# Approximate values from a learned model for possibly hypothetical materials

ML-r2SCAN meta-GGA run on Ti₆Cr₅ [Cmmm], (101) slab finished: electron work function = 3.73 eV